A machine-learned model estimated all of the following values to approximate the stated functional; they are not calculations or measurements. Some random noise has been added.

Applied to the $\mathrm{Zn_{Al}}$–$\mathrm{S_{O}}$ center in rhombohedral LAO, ML-predicted hybrid DFT (HSE06) gives the binding energy E$_b$ (neutral pair from neutral constituents, positive = bound) as about 0.9 eV.
We consider the Ni(001)/TaN(001) (rock salt type) boundary decorated with 0.88 ML of C (remark: not checked against measurements), for which the ML-predicted DFT (r2SCAN) relaxed work of separation is 2.16 J m⁻².
At the ML-predicted hybrid DFT (HSE06) level, the E_bind (neutral pair from neutral constituents, positive if bound) for Al on Si's site next to Mo on Si's site in diamond cubic Si (Fd-3m) is 0.0 eV.
For a system consisting of one S atom in place of a host Si atom where a-HfSiO₄ meets Si(001) (remark: an idealized interface; a learned potential made the glass), the ML-predicted DFT (r2SCAN) interfacial segregation energy (energy at the preferred interface site, taking the semiconductor interior as zero) is -0.9 eV.
Here the best-site segregation energy (interface minus semiconductor interior) for substitutional Zn at the plane of contact between Au₂Ga and Si(001) (remark: an idealized interface) is given by ML-predicted DFT (r2SCAN) as -1.5 eV.
Here the relaxed film-substrate work of separation for the Pt(111)/wurtzite-structured ZnO(11-20) interface after the addition of a sheet density of 9.2e14 Si atoms per cm² (remark: not checked against measurements) is given by ML-predicted DFT (r2SCAN) as 2.0 J m⁻².
Evaluating the segregation energy (energy change on moving the dopant from inside the semiconductor to its most stable interface site) for a substitutional Ge atom sitting between the ZrAs film and the Si(111) surface (remark: an idealized interface) with ML-predicted DFT (r2SCAN) gives about -0.4 eV.
For reference, the ML-predicted r²SCAN+rVV10 work of separation (relaxed, with the impurity staying on whichever surface gives the lower energy) for Au(111) deposited over 12.0 atoms of F per square nanometre on B-terminated aluminium diboride-structured NbB₂(0001) (remark: this method has passed no lab check, and failed one on pairs that react) is 0.5 J m⁻².
The ML-predicted DFT (r2SCAN) relaxed work of separation (impurity left on the energetically preferred surface) for the Cd(0001)/rock salt-structured CaO(110) boundary decorated with F at 0.27 monolayer coverage (remark: not checked against measurements) is 1.7 J m⁻².
The incremental interstitial binding energy for one Al atom in an interstitial position bound to the dopant-decorated vacancy Ga3V in diamond cubic Si (Fd-3m) (remark: all defects neutral), according to ML-predicted hybrid DFT (HSE06), is 3.7 eV.
Note that the ML-predicted DFT (r2SCAN) interfacial segregation energy for a substitutional N atom at an interface site in the Ti₂N/Si(001) stack (remark: an idealized interface) is -3.4 eV.
In ML-predicted hybrid DFT (HSE06), the Eb (neutral pair from neutral constituents, > 0 is attractive) associated with a pair made of Sn replacing Zn and an interstitial Zr atom in wurtzite zinc(II) oxide is about -0.63 eV.
The entry for the complex formed by an interstitial Pt atom and a substitutional Hf impurity at the Ge site in zinc-blende Si₀.₅Ge₀.₅ (F-43m, alloy in an ordered configuration) records the ML-predicted hybrid DFT (HSE06) pair binding energy (positive if bound) for neutral defects as 2.9 eV.
